Estimated by a model fitted to DFT

## CdTe (cadmium(II) telluride), Te-site Br adjacent to Cd-site C
estimated hybrid DFT (HSE06) results
remark: shallow levels aren't counted
E(1+/0) - E_VBM: 1.51 eV

## 4H-carborundum, C vacancy adjacent to the F interstitial
ML-predicted hybrid DFT (HSE06) results
remark: shallow levels aren't counted
E(1+/0) - E_VBM: 1.92 eV

## bromellite (beryllium monoxide), Be-site Cd adjacent to the F interstitial
surrogate hybrid DFT (HSE06) results
remark: shallow levels aren't counted
E(1−/3−) - E_VBM: 8.77 eV

## ZnO (zinc monoxide), Zn-site Cu adjacent to the C interstitial
ML-estimated hybrid DFT (HSE06) results
remark: shallow levels aren't counted
E(2+/1+) - E_VBM: 0.96 eV

## monoclinic gallia, Ga-site Li adjacent to O-site Se
ML-estimated hybrid DFT (HSE06) results
remark: shallow levels aren't counted
E(4+/2+) - E_VBM: 1.52 eV

## β-trisilicon tetranitride, Si-site Ca adjacent to the C interstitial
ML-estimated hybrid DFT (HSE06) results
remark: shallow levels aren't counted
E(1−/2−) - E_VBM: 3.48 eV

## AlN (aluminium nitride), N-site Cl adjacent to Al-site Mg
ML-predicted hybrid DFT (HSE06) results
remark: shallow levels aren't counted
E(1+/0) - E_VBM: 5.26 eV

## HfSiO4 in I41/amd, Se on O's site next to a vacancy of O
estimated hybrid DFT (HSE06) results
remark: shallow levels aren't counted
E(2−/3−) - E_VBM: 6.79 eV

## corundum (aluminium oxide), Al-site Be adjacent to O-site F
surrogate hybrid DFT (HSE06) results
remark: shallow levels aren't counted
E(1+/0) - E_VBM: 0.64 eV

## monoclinic zirconium oxide, Zr-site In adjacent to the Co interstitial
surrogate hybrid DFT (HSE06) results
remark: shallow levels aren't counted
E(1−/2−) - E_VBM: 4.91 eV

## sinoite (disilicon dinitride oxide), O vacancy adjacent to the H interstitial
ML-estimated hybrid DFT (HSE06) results
remark: shallow levels aren't counted
acceptor ionization energy (0/1−): 4.08 eV

## zircon (ZrSiO4), O-site Se adjacent to Si-site Zn
ML-predicted hybrid DFT (HSE06) results
remark: shallow levels aren't counted
E(1+/0) - E_VBM: 1.82 eV

## HfO2 (hafnium dioxide) in Pca21, O-site F adjacent to O-site Se
ML-predicted hybrid DFT (HSE06) results
remark: shallow levels aren't counted
E(7+/5+) - E_VBM: 0.43 eV

## InP (indium monophosphide), P-site F adjacent to P-site F
surrogate hybrid DFT (HSE06) results
remark: shallow levels aren't counted
E(2+/1+) - E_VBM: 1.04 eV

## zinc-blende SiGe in F-43m, Sn on Ge's site next to a vacancy of Ge, an ordered alloy
ML-estimated hybrid DFT (HSE06) results
remark: shallow levels aren't counted
acceptor ionization energy (0/1−): 0.54 eV

## InGaZnO4 (indium gallium zinc oxide) in P2/m, Zn-site Cd adjacent to an In vacancy, long-range-ordered alloy
ML-predicted hybrid DFT (HSE06) results
remark: shallow levels aren't counted
E(2−/3−) - E_VBM: 1.55 eV

## alpha-quartz silicon(IV) oxide, O-site N adjacent to the O self-interstitial
ML-predicted hybrid DFT (HSE06) results
remark: shallow levels aren't counted
acceptor ionization energy (0/1−): 3.78 eV

## bixbyite indium sesquioxide in Ia-3, In-site Li adjacent to O-site P
ML-estimated hybrid DFT (HSE06) results
remark: shallow levels aren't counted
E(4+/3+) - E_VBM: 1.45 eV

## rhombohedral lanthanum aluminum oxide in R-3c, La-site Na adjacent to La-site Re
surrogate hybrid DFT (HSE06) results
remark: shallow levels aren't counted
E(2−/3−) - E_VBM: 4.65 eV

## GaP (gallium monophosphide), Li interstitial adjacent to the P self-interstitial
surrogate hybrid DFT (HSE06) results
remark: shallow levels aren't counted
E(2+/1+) - E_VBM: 0.53 eV

## cubic diamond (carbon), substitutional B atom adjacent to the F interstitial
ML-estimated hybrid DFT (HSE06) results
remark: shallow levels aren't counted
E(1−/2−) - E_VBM: 1.68 eV

## HfZrO4 (hafnium zirconate) in Pc, Hf-site W adjacent to an O vacancy, long-range-ordered alloy
ML-estimated hybrid DFT (HSE06) results
remark: shallow levels aren't counted
E(1−/2−) - E_VBM: 4.65 eV

## argutite (germanium oxide), O-site C adjacent to Ge-site Sb
estimated hybrid DFT (HSE06) results
remark: shallow levels aren't counted
E(1+/0) - E_VBM: 1.8 eV

## α-tin(II) oxide in P4/nmm, Sn-site W adjacent to Sn-site W
estimated hybrid DFT (HSE06) results
remark: shallow levels aren't counted
E(2+/0) - E_VBM: 0.5 eV

## Cu2O in Pn-3m, In on Cu's site next to Nb on Cu's site
estimated hybrid DFT (HSE06) results
remark: shallow levels aren't counted
E(2+/1+) - E_VBM: 1.05 eV

## Si (elemental silicon), Cr interstitial adjacent to the Ni interstitial
ML-predicted hybrid DFT (HSE06) results
remark: shallow levels aren't counted
E(1+/0) - E_VBM: 1.06 eV

## cubic Y2O3 in Ia-3, vacancy of Y next to interstitial Cl
ML-estimated hybrid DFT (HSE06) results
remark: shallow levels aren't counted
E(3−/4−) - E_VBM: 4.05 eV

## hexagonal La2O3 in P-3m1, I on O's site next to interstitial Fe
surrogate hybrid DFT (HSE06) results
remark: shallow levels aren't counted
E(7+/5+) - E_VBM: 0.29 eV

## GaN (gallium mononitride), Ga-site C adjacent to the Cl interstitial
surrogate hybrid DFT (HSE06) results
remark: shallow levels aren't counted
E(1+/0) - E_VBM: 2.18 eV

## GaAs (gallium monoarsenide), Ga-site Mg adjacent to the N interstitial
ML-predicted hybrid DFT (HSE06) results
remark: shallow levels aren't counted
E(1−/2−) - E_VBM: 1.13 eV

## Ge (germanium), substitutional Be atom adjacent to the Cr interstitial
ML-predicted hybrid DFT (HSE06) results
remark: shallow levels aren't counted
acceptor ionization energy (0/1−): 0.67 eV

## rutile titanium(IV) oxide in P42/mnm, Ti-site W adjacent to Ti-site Zn
estimated hybrid DFT (HSE06) results
remark: shallow levels aren't counted
E(3+/2+) - E_VBM: 0.1 eV